Formula, Symmetry, System, Method, Remark, Result
BiN5O9, "P-1, No. 2", -, ML-r2SCAN, -, shear modulus μ 9.9 GPa
amorphous Ta0.83Ti0.17O2.415, -, -, ML-r2SCAN+rVV10, a learned potential made the glass, formation energy per atom -3.07 eV atom⁻¹
Mg3Ca3Al4Te2O18 (10-10) surface, "P321, No. 150", -, ML-r2SCAN, -, specific surface energy 1.44 J m-2
amorphous Al0.42Nb0.22Te0.21Ta0.15O1.975, -, -, ML-r2SCAN+rVV10, a learned potential made the glass, mass per unit volume 4.88 g/cm^3
K6Nb2Se, Amm2, -, ML-r2SCAN+rVV10, -, estimated band gap 0.00 eV
monolayer WSSe (S side down) supported on TaN(110), -, -, ML-r2SCAN+rVV10, -, unrelaxed separation energy per unit area 1.47 J m-2
layered hexagonal MgMoN2, -, substitutional cobalt on the magnesium site (Co_Mg), ML-HSE06, further charges may be stable, ε(0/−) − E_v 0.73 eV
Ag2GaAlTe4, "I-4, No. 82", substitutional strontium on the silver site (Sr_Ag), ML-r2SCAN+rVV10 with HSE06 band edges, further charges may be stable, ε(+/0) − E_v 1.58 eV
Rb2CoVO4, "P2_1, No. 4", T = 300 K, ML-r2SCAN+rVV10, -, κ_L (isotopically pure) 1.10 W/(m K)
Ca2PN3, "Cmc2_1, No. 36", -, ML-r2SCAN, -, clamped-ion dielectric permittivity ε(∞) 4.54
Ba(OH)2(H2O) in bilayer form, -, -, ML-r2SCAN+rVV10, this method failed a lab check, work of adhesion (W_ad) 0.578 J m-2
Co alloyed with Pd (T = 550 K), -, -, ML-r2SCAN, -, Gibbs free energy of grain boundary segregation -0.31 eV
AmBiO3, "Pnma, No. 62", -, ML-r2SCAN+U, -, shear modulus μ 43.6 GPa
zirconium (Zr), "P6_3/mmc, No. 194", dilute limit of Sn doping, ML-r2SCAN, -, ΔH_sol (elemental solute reference) -1.29 eV
AlRh on amorphous SiO2, -, -, ML-r2SCAN, a learned potential made the glass; this method failed a lab check, effective work function (EWF) 4.20 eV
spinel zinc rhodate, -, interstitial hydrogen (H_i), ML-DD-RSH-CAM, further charges may be stable, ε(+/0) − E_v 2.32 eV
amorphous Ge0.21Te0.15Se0.64, -, -, ML-r2SCAN, a learned potential made the glass, static k value 10.3
Y2Pt3CuSi4, "P-4m2, No. 115", -, ML-r2SCAN, -, formation enthalpy -1.04 eV atom⁻¹
Y2AuAs3, "Fmmm, No. 69", "neutral vacant gold site (Va_Au), gold-rich environment", ML-r2SCAN, -, formation enthalpy 0.74 eV
AgCuZnSnO4, "I-4, No. 82", -, ML-r2SCAN+rVV10, -, estimated band gap 0.00 eV
CrPd14Ge, P4/mmm, (210) surface, ML-r2SCAN, -, specific surface energy 1.67 J m-2
C20H28CoNa2O26, "P-1, No. 2", -, ML-HSE06, -, clamped-ion dielectric permittivity ε(∞) 2.65
non-crystalline (WO3)0.41(ZrO2)0.37(HfO2)0.22, -, -, ML-r2SCAN+rVV10, a learned potential made the glass, elastic modulus 74 GPa
HfO2(111) (baddeleyite type) covered by Cu3Au(111), -, -, ML-r2SCAN+rVV10, this method failed a lab check, separation work 0.90 J m-2